Formula	Functional	Valence offset (film less substrate) [eV]
cubic sodium bromide (110)/rhombohedral Bi₂GeTe₄(0001) interface	ML-r2SCAN+rVV10 with HSE06 band edges	-1.82
P3121 BeF2(01-11) on F-43m GaN(110)	ML-r2SCAN+rVV10 with HSE06 band edges	-4.61
monoclinic bismuth dioxide (100)/tetragonal silver zinc tin sulfide (001) interface	ML-r2SCAN+rVV10 with HSE06 band edges	-1.34
trigonal gallium arsenate (011̄2)/orthorhombic lanthanum yttrium oxide (001) interface, lattice match 2	ML-r2SCAN+rVV10 with HSE06 band edges	-2.09
F-43m HfPdSn(110) on R-3c TeO3(0001)	ML-r2SCAN+rVV10 with HSE06 band edges	2.99
tetragonal La₂Pd₂O₅(110)/tetragonal Ba₂ZnN₂(101) interface	ML-r2SCAN+rVV10 with HSE06 band edges	-1.17
rhombohedral copper indium oxide (011̄2)/cubic germanium(111) interface	ML-r2SCAN+rVV10 with HSE06 band edges	-1.38
hexagonal boron nitride (0001)/monoclinic PbTi₃O₇(100) interface	ML-r2SCAN+rVV10 with HSE06 band edges	-0.84